# Predictions of a model fitted to DFT for materials that may not exist

ML-r2SCAN+rVV10 predicts that Sr3Te2Se (I-4) has a valence-band hole effective mass of 0.92 m₀.

ML-r2SCAN gives monoclinic potassium dicyanamide (P2₁/c, No. 14) a valence-band hole effective mass of 16.5 m₀.

ML-r2SCAN+rVV10 predicts that monoclinic Ag₄CuI₅ (C2/m, No. 12) has a valence-band hole effective mass of 0.96 m₀.

ML-r2SCAN+rVV10 gives monoclinic Rb₂Ag₂HgCl₆ (C2/m, No. 12) a valence-band hole effective mass of 2.30 m₀.

ML-r2SCAN predicts that Mg2CdF6 (P42/mnm) has a valence-band hole effective mass of 3.09 m₀.

ML-r2SCAN+rVV10 predicts that rhombohedral Na₂YGaCl₆ (R3, No. 146) has a valence-band hole effective mass of 2.87 m₀.

ML-r2SCAN gives triclinic Nd₇CO₁₀ (P1̄, No. 2) a valence-band hole effective mass of 10.2 m₀.

ML-r2SCAN predicts that Li4InSbO6 (C2) has a valence-band hole effective mass of 2.88 m₀.

ML-r2SCAN+U gives Hf5CdCu2O11 (P3) a valence-band hole effective mass of 2.47 m₀.

ML-r2SCAN predicts that orthorhombic In₂Ga₃O₆N (Imm2, No. 44) has a valence-band hole effective mass of 3.14 m₀.

ML-r2SCAN predicts that C2H7N7O (P21/c) has a valence-band hole effective mass of 9.6 m₀.

ML-r2SCAN+rVV10 gives AgCuIn2Se4 (I-4) a valence-band hole effective mass of 0.73 m₀.

ML-r2SCAN+rVV10 predicts that trigonal Na₂Ir(OH)₆ (P3̄, No. 147) has a valence-band hole effective mass of 8.7 m₀.

ML-r2SCAN predicts that tetragonal Rb₂MgV₄O₁₂ (P4/nbm, No. 125) has a valence-band hole effective mass of 5.6 m₀.

ML-r2SCAN gives monoclinic Y₂(AlO₃)F₃ (P2₁/c, No. 14) a valence-band hole effective mass of 2.78 m₀.

ML-r2SCAN predicts that orthorhombic KY(TeO₃)₂ (Pnma, No. 62) has a valence-band hole effective mass of 1.65 m₀.

ML-r2SCAN gives RbAlF4 (P4/mmm) a valence-band hole effective mass of 4.8 m₀.

ML-r2SCAN+U gives Rb3Sr4Ca3Mn6O23 (P21/c) a valence-band hole effective mass of 17.9 m₀.

ML-r2SCAN+U gives trigonal BiNiAtN₆ (P3̄1c, No. 163) a valence-band hole effective mass of 0.82 m₀.

ML-r2SCAN+rVV10 predicts that cubic Rb₂NaCeBr₆ (Fm3̄m, No. 225) has a valence-band hole effective mass of 27.4 m₀.

ML-r2SCAN+rVV10 gives monoclinic C₅F₉Cl₂N₃ (P2₁/c, No. 14) a valence-band hole effective mass of 13.1 m₀.

ML-r2SCAN+U predicts that tetragonal CoZrSbO₆ (P4₂nm, No. 102) has a valence-band hole effective mass of 2.49 m₀.

ML-HSE06 with spin-orbit coupling where it matters, averaged at 300 K, over all directions predicts that orthorhombic TlSbSe₃ (Pnma, No. 62) has a ⟨mh*⟩ (HSE06) of 0.68 m₀.

ML-r2SCAN+rVV10 gives C12H10N2O7S2Zn2 (P-1) a valence-band hole effective mass of 9.0 m₀.